Surrogate-model predictions

Q: What does ML-estimated HSE06 give for Ga on P's site next to La on In's site in zinc-blende InP?
A: The binding energy with the Fermi level at the valence band's top is 0.29 eV.

Q: What does ML-HSE06 give for the Pt_Si substitutional defect adjacent to Sc on the C sublattice in 3C-SiC (remark: shallow levels aren't counted)?
A: The energy of the +1/0 transition above the valence band top is 1.09 eV.

Q: What does ML-estimated HSE06 give for the I-on-O substitution and Ca substituting for Y side by side in cubic Y2O3?
A: The binding energy for all-neutral constituents is 5.16 eV.

Task: estimate the ML-HSE06 result for a complex of a single P atom replacing Hf and substitutional La on the Hf site at nearest-neighbour separation in monoclinic HfO2 (remark: shallow levels aren't counted).
Answer: transition level above valence band (+1/0) 0.83 eV

Task: estimate the ML-predicted HSE06 result for a nearest-neighbor pair of Cu on the Zn site and Be on the Zn site in wurtzite ZnO.
Answer: binding energy (positive if they attract) (Be_Zn(0) + Cu_Zn(0) → Be_Zn–Cu_Zn(0)) 0.12 eV

Q: What does ML-HSE06 give for a nearest-neighbor pair of an extra, interstitial N atom and Ca on the Ga site in wurtzite GaN?
A: The binding energy associated with Ca_Ga(-1) + N_i(0) → Ca_Ga–N_i(-1) is 0.42 eV.

Q: What does ML-predicted HSE06 give for a nearest-neighbor pair of In in place of one Si atom and Cd in place of one Si atom in HfSiO4 in I41/amd?
A: The pair binding energy (Cd_Si(-2) + In_Si(-1) → Cd_Si–In_Si(-3)) is -0.76 eV.

Task: estimate the ML-estimated HSE06 result for Y in place of one Hf atom paired with a Na atom at an interstitial site in HfZrO4 in Pc (an ordered alloy) (remark: shallow levels aren't counted).
Answer: ε(0/-2) − E_V 5.39 eV

Q: What does surrogate HSE06 give for a vacancy on the O sublattice immediately neighbouring an empty O lattice site in m-ZrO2?
A: The energy lowering upon pairing, v_O(+2) + v_O(+2) → v_O–v_O(+4) is -0.45 eV.

Task: estimate the ML-predicted HSE06 result for a complex of one Zn atom in place of a host In atom and one K atom in an interstitial position at nearest-neighbour separation in bixbyite In2O3 in Ia-3 (remark: shallow levels aren't counted).
Answer: location of ε(+1/0) above the valence band edge 0.45 eV

Q: What does ML-predicted HSE06 give for the Lu_Al substitutional defect in the first coordination shell of an interstitial Mn atom in wurtzite AlN?
A: The E_B (neutral) is 0.4 eV.

Task: estimate the estimated HSE06 result for interstitially diffusing Lu with charge +3 in ZnSe in F-43m (zinc-blende).
Answer: migration enthalpy 1.39 eV

Task: estimate the ML-HSE06 result for C on O's site next to Sr on Al's site in theta-Al2O3.
Answer: pair binding energy for a Fermi level at the conduction band's bottom -0.94 eV

Q: What does estimated HSE06 give for the Ca_Ge-V_Ge pair in germanium (remark: shallow levels aren't counted)?
A: The position of the -2/-3 level above the VBM is 0.72 eV.

Task: estimate the surrogate HSE06 result for F on Ge's site next to interstitial N in zinc-blende SiGe (an ordered alloy) (remark: shallow levels aren't counted).
Answer: +2/+1 level, VBM-referenced 0.23 eV

Q: What does estimated HSE06 give for the Si-on-O substitution and an extra H atom between lattice sites on neighbouring sites in anatase (TiO2) (remark: shallow levels aren't counted)?
A: The transition level above valence band (+3/+1) is 2.83 eV.